ML estimates for known or invented materials

orthorhombic CrO4Te [Cmcm]
functional: ML-r2SCAN+U, with HSE06's ε∞
static dielectric constant ε_0: 11